{"compound": "cubic CaCu3Co4N12", "space_group": "Im-3", "method": "ML-HSE06", "estimated E_g [eV]": 0.00}